In place of calculations or measurements, all entries below give a machine-learned model's estimate of what the named method would yield. Some random noise has been added.

The ML-estimated r2SCAN+rVV10 functional places the relaxed separation work (lower of the values for leaving the impurity on the film or on the substrate) for the Mg(0001)-on-V-ended V3Si(001) (A15 structure) interface carrying Al at 7.3 atoms per nm² (remark: this method has passed no lab check, and failed one on pairs that react) at 2.0 J/m².
For a system consisting of Zn on the Si sublattice directly beside the Sc_i defect in Si (Fd-3m), the ML-estimated HSE06 neutral-pair binding energy (positive when the pair is more stable than its separate neutral parts) is 2.2 eV.
Within the ML-estimated HSE06 approximation, the binding energy (drop in energy from two distant neutral defects to one neutral pair) for Fe at a site normally held by Ge as a nearest neighbour of a single Ta atom replacing Ge in germanium takes the value 2.2 eV.
According to ML-estimated HSE06, the interstitial binding energy (relative to the existing neutral cluster and a distant neutral interstitial, positive if bound) for Au at an interstitial site bound to the dopant-decorated vacancy Be4V in Si (Fd-3m) equals about 4.3 eV.
As for a single Ru interstitial paired with the Fe interstitial at nearest-neighbour distance in Ge (remark: all defects neutral), the defect-pair binding energy with ML-estimated HSE06 comes out at 1.38 eV.
Based on ML-estimated HSE06, the defect-pair binding energy for Cd at a site normally held by Ge paired with substitutional Cu on the Ge site at nearest-neighbour distance in germanium (remark: all defects neutral) is estimated at 0.9 eV.
We report the ML-estimated HSE06 binding energy (drop in energy from two distant neutral defects to one neutral pair) for a pair of adjacent defects in bixbyite In2O3 comprising an interstitial H atom and interstitial Al as 0.3 eV.
Based on ML-estimated HSE06, the trap binding energy (last interstitial only, all species neutral, positive if trapped) for one Zn atom in an interstitial position bound to a vacant site bordered by four Se in substitutional positions in silicon is estimated at 1.0 eV.
For a single Mn interstitial in the interfacial region of Cu3Se2/Si(110) (remark: an idealized interface), the ML-estimated r2SCAN bulk-to-interface transfer energy (dopant energy at the best interface site minus that in the semiconductor) is -1.1 eV.
Next is SiGe with a single Se atom replacing Ge sitting right next to a single F interstitial, where ML-estimated HSE06 puts the neutral binding energy (referenced to the two isolated neutral defects, positive if pairing is favoured) at about 2.10 eV.
